## TaZr$_{28}$Te$_{35}$Se$_{8}$ (P$\bar{4}$2m)
ML-r2SCAN+rVV10 results
−ε$_{1}$/ε$_{2}$ at 633 nm: 0.01

## Ti$_{3}$Nb$_{2}$Ge$_{4}$ (P2$_{1}$/c)
ML-DFT-r2SCAN results
−ε$_{1}$/ε$_{2}$ at 633 nm: 0.00

## Ga$_{10}$Zn$_{2}$ScMg$_{9}$ (Cmmm)
ML-DFT-r2SCAN results
−ε$_{1}$/ε$_{2}$ at 633 nm: 1.02

## Ba2Pt4PdSn3 (P-4m2)
ML-DFT-r2SCAN results
−ε$_{1}$/ε$_{2}$ at 633 nm: 0.22

## TaY$_{8}$ (I4/mmm)
ML-DFT-r2SCAN results
−ε$_{1}$/ε$_{2}$ at 633 nm: 0.24

## LiCaCuSi2Ir2 (P-6)
ML-DFT-r2SCAN results
−ε$_{1}$/ε$_{2}$ at 633 nm: 0.28

## Cr3Si12Ge4Ru12Rh (Pmmm)
ML-DFT-r2SCAN results
−ε$_{1}$/ε$_{2}$ at 633 nm: 0.01

## NiTi$_{2}$Zr (P$\bar{6}$m2)
ML-DFT-r2SCAN results
−ε$_{1}$/ε$_{2}$ at 633 nm: 0.14

## Rh$_{12}$BiSnNi$_{12}$La$_{6}$ (P4/mmm)
ML-DFT-r2SCAN results
−ε$_{1}$/ε$_{2}$ at 633 nm: 0.16

## Zn$_{4}$Y$_{5}$Ca (P4/mmm)
ML-DFT-r2SCAN results
−ε$_{1}$/ε$_{2}$ at 633 nm: 0.16

## Ga$_{3}$Cu$_{2}$K (Cmcm)
ML-DFT-r2SCAN results
−ε$_{1}$/ε$_{2}$ at 633 nm: 0.10

## Ca7CdGaIr (P1)
ML-r2SCAN+rVV10 results
−ε$_{1}$/ε$_{2}$ at 633 nm: 0.76